crystal & symmetry & theory & remark & result \\
\hline
amorphous Si0.9B0.1O1.95 on InGaAs2 & - & ML-r2SCAN with hybrid band edges & a learned potential made the glass; this method failed a lab check & conduction band discontinuity (Si0.9B0.1O1.95 minus InGaAs2) 4.7 eV \\
F6 La1 Rh1 & #148 & ML-r2SCAN+rVV10 & - & static k value 7 \\
junction between Y0.5Bi0.5GaO3 and LaGaO3 (substrate: LaGaO3(001)) & - & an ML model of a dielectric-dependent hybrid with spin–orbit coupling & this method failed a lab check & conduction band offset (LaGaO3 relative to Y0.5Bi0.5GaO3) 0.6 eV \\
orthorhombic PtGe(101) grown on tetragonal Ba2SnO4(001), lattice match 2 & - & ML-r2SCAN+rVV10 & this method failed a lab check & work of separation per unit area 0.9 J m⁻² \\